Calculated results with some random noise added

Calculations on B on C's site next to Sc on Si's site in 4H-SiC [P63mc] with approximate HSE06 (remark: B_C–Sc_Si can rearrange into a lower defect) yield an energy gain upon B_C(-1) + Sc_Si(-1) → B_C–Sc_Si(-2) of -0.8 eV.